Estimated by a model fitted to DFT

compound & case & theory & E$_{bind}$ (isolated defects minus complex) for $\mathrm{As_{O}}$[-] + $\mathrm{Br_{O}}$[+] ⇌ ($\mathrm{As_{O}}$-$\mathrm{Br_{O}}$)[0] [eV] \\
\hline
ferroelectric orthorhombic HfO$_{2}$ & defect pair of a Br substitutional on O and an As substitutional on O & ML-HSE & 0.57 \\